Output of a DFT surrogate (not simulated directly)

When rhombohedral CaCoRhSi₂ in R-3m, rhombohedral is calculated with ML-r²SCAN, the rms Fermi velocity is 5.97 ×10⁵ m/s.